Rh₂AgSn₄ [R-3m, no. 166] by ML-DFT-r2SCAN -> interband ε2 (0.75 eV) 37.8
Y₂Pd₄Si₃P [P4mm, no. 99] by ML-DFT-r2SCAN -> interband ε2 (0.75 eV) 31.0